Learned estimates of DFT results for possibly hypothetical materials.

Na(110) on LaGaO3(120) (orthorhombic perovskite structure) / ML-r²SCAN+rVV10 (remark: this method failed a lab check) / work of separation 0.94 J/m²
Ga (010) on Sc-terminated ScB₂ (0001) (aluminium diboride type) / ML-r²SCAN+rVV10 (remark: this method failed a lab check) / work of separation 2.84 J/m²
Hf (0001) on TiO₂ (001) (brookite structure) / ML-r²SCAN+rVV10 (remark: this method failed a lab check) / work of separation 3.06 J/m²
Zn (0001) on Ta₂B (101) (CuAl2 type) / ML-r²SCAN+rVV10 (remark: this method failed a lab check) / work of separation 3.28 J/m²